# A fitted model's guesses (not simulated directly)

Q: What does ML-r2SCAN give for a (011)-oriented Pd4PtIn2Al surface (No. 55)?
A: The work function is 4.46 eV.

Task: estimate the ML-r2SCAN result for a (310)-oriented Pt2IrO6 surface (No. 34).
Answer: work function 6.45 eV